Machine-learning estimates, not calculations

ML-estimated r2SCAN+rVV10 run on YbHg(100) (Pm-3m) on Zr3Si(100) (P42/n) finished: work of separation W_sep = 2.43 J m⁻²
ML-estimated r2SCAN+rVV10 run on Cmmm Ta5B6(111) on P6/mmm ScB2(10-11) finished: work of separation W_sep = 3.94 J m⁻²
ML-estimated r2SCAN+rVV10 run on MoSi2(001) (I4/mmm) on Fe(100) (Im-3m) finished: work of separation W_sep = 4.54 J m⁻²
ML-estimated r2SCAN+rVV10 run on Fm-3m Ir(100) on Cmcm BaPd(111) finished: work of separation W_sep = 2.95 J m⁻²
ML-estimated r2SCAN+rVV10 run on P63/mmc Cr2AlC(0001) on I4/mmm Li2CN2(101) (remark: this method failed a lab check: work of separation) finished: work of separation W_sep = 0.77 J m⁻²
ML-estimated r2SCAN+rVV10 run on CaO(100) (Fm-3m) on Tl2PtCl6(110) (Fm-3m) finished: work of separation W_sep = 0.38 J m⁻²
ML-estimated r2SCAN+rVV10 run on BAs(111)A (F-43m) on CaH2(001) (Pnma) finished: work of separation W_sep = 2.09 J m⁻²
ML-estimated r2SCAN+rVV10 run on TiAl(101) (P4/mmm) on YNi2(111) (Fd-3m) finished: work of separation W_sep = 3.16 J m⁻²
ML-estimated r2SCAN+rVV10 run on Cu2CdSiTe4(001) (I-42m) on Rh2S3(100) (Pbcn) finished: work of separation W_sep = 0.94 J m⁻²
ML-estimated r2SCAN+rVV10 run on AlP(110) (F-43m) on GaAs(100) (F-43m) finished: work of separation W_sep = 1.33 J m⁻²
ML-estimated r2SCAN+rVV10 run on KLaS2(10-14) (R-3m) on NiO(100) (Fm-3m) finished: work of separation W_sep = 0.77 J m⁻²
ML-estimated r2SCAN+rVV10 run on Ag(111) (Fm-3m) on As2O5(101) (P212121) (remark: this method failed a lab check: work of separation) finished: work of separation W_sep = 1.29 J m⁻²
ML-estimated r2SCAN+rVV10 run on C2/m Al2O3(100) on Immm Li2PdO2(001) finished: work of separation W_sep = 1.11 J m⁻²
ML-estimated r2SCAN+rVV10 run on BeTe(110) (F-43m) on LiZnN(110) (F-43m) finished: work of separation W_sep = 0.93 J m⁻²
ML-estimated r2SCAN+rVV10 run on Im-3m V(110) on P21/m Ta2Se3(10-1) finished: work of separation W_sep = 2.39 J m⁻²
ML-estimated r2SCAN+rVV10 run on RuO2(101) (P42/mnm) on NbBO4(110) (I41/amd) (remark: this method failed a lab check: work of separation) finished: work of separation W_sep = 1.43 J m⁻²